Properties predicted by machine learning (not first-principles results).

Lu2Co7Ru7 in P-4m2, Co migration by the vacancy mechanism, path: the easiest
functional: ML-r²SCAN on a learned potential's paths
diffusion energy barrier: 1.2 eV

1L BiOBr supported on NiTe$_{2}$
functional: ML-r²SCAN+rVV10 with HSE06 band edges
remark: this method failed a lab check
Schottky barrier height for electrons: -0.2 eV

chalcopyrite MgGeSb$_{2}$, C dopant on a Sb site
functional: ML-hybrid DFT (HSE06)
remark: further charges may be stable
(0/-) defect level above the top of the valence band: 0.0 eV

Fm-3m CoSi2(110) on C2/c SrGa4O7(100)
functional: ML-r²SCAN+rVV10
remark: this method failed a lab check
work of interfacial separation: 2.0 J/m2

Sc in Cu at 750 K
functional: ML-DFT (r2SCAN)
Gibbs free energy of grain boundary segregation: -0.8 eV

Cu$_{2}$InCdGe$_{5}$S$_{13}$ in #82
functional: ML-DFT (r2SCAN)
bulk modulus B$_{0}$: 33 GPa

amorphous SiO$_{2}$/HfO$_{2}$ gate stack with 75% Mo–25% Ca oxide dipole layer
functional: ML-DFT (r2SCAN)
remark: a learned potential made the glass; this method failed a lab check; the HfO2 is largely crystalline
threshold-voltage change (ΔV$_{TH}$): -0.42 V

AlZr$_{3}$S(100) surface in #63
functional: ML-r²SCAN+rVV10
surface energy γ: 1.9 J/m2